Predictions of a model fitted to DFT for materials that may not exist

At the ML-r2SCAN+rVV10 on a learned potential's paths level, Ag vacancy (Vac$_{\mathrm{Ag}}$) diffusion in YPdAg [#63] (path: the easiest) shows a migration barrier of 0.5 eV.
At the ML-HSE06 on a learned potential's paths level, diffusion of interstitial Ni in La$_{2}$NiO$_{3}$F$_{2}$ [#15] (ion charge: 1, path: the easiest) shows a migration barrier of 1.2 eV.
At the ML-r2SCAN on a learned potential's paths level, Ga migration by the interstitial mechanism in Ga2Si [Pnma] (path: the easiest) shows a migration barrier of 0.2 eV.
At the ML-HSE06 on a learned potential's paths level, O migration by the vacancy mechanism in Mg3Cu2O5 [Cm] (charge: -2, path: the easiest) shows a migration barrier of 1.2 eV.
According to ML-r2SCAN on a learned potential's paths, Mg vacancy (Va$_{\mathrm{Mg}}$) diffusion in MgV$_{2}$O$_{6}$ [#2] (ion charge: 2, path: the easiest) has a migration barrier of 1.2 eV.
According to ML-r2SCAN on a learned potential's paths, diffusion of interstitial Ba in Ba$_{3}$La(CO$_{2}$)$_{2}$F$_{5}$ [#8] (ion charge: 2, path: the easiest) has a migration barrier of 1.0 eV.
According to ML-r2SCAN+rVV10 on a learned potential's paths, S vacancy (Vac$_{\mathrm{S}}$) diffusion in In$_{2}$Te$_{2}$S [#166] (ion charge: -2, path: the easiest) has a migration barrier of 1.3 eV.
At the ML-r2SCAN+rVV10 on a learned potential's paths level, Tm vacancy (Vac$_{\mathrm{Tm}}$) diffusion in Tm$_{6}$YP$_{3}$S$_{6}$ [#14] (ion charge: 2, path: the easiest) shows a migration barrier of 1.8 eV.
According to ML-r2SCAN on a learned potential's paths, Ca vacancy (Va$_{\mathrm{Ca}}$) diffusion in CaVS$_{4}$ [#2] (ion charge: 2, path: the easiest) has a migration barrier of 1.0 eV.
According to ML-r2SCAN on a learned potential's paths, diffusion of interstitial Ho in Ho$_{5}$ZnSe$_{4}$ [#87] (path: the easiest) has a migration barrier of 0.9 eV.
According to ML-r2SCAN on a learned potential's paths, Ga vacancy (Vac$_{\mathrm{Ga}}$) diffusion in LiGaSn [#216] (path: the easiest) has a migration barrier of 1.2 eV.
According to ML-HSE06 on a learned potential's paths, Fr vacancy (Vac$_{\mathrm{Fr}}$) diffusion in FrRb$_{2}$As [#225] (ion charge: 2, path: the easiest) has a migration barrier of 0.4 eV.